calcium iridium germanide (Ca3Ir4Ge13) in #223 by ML-r2SCAN => shear modulus 54 GPa
Y3PdAg intermetallic in #2 by ML-r2SCAN => shear modulus 17 GPa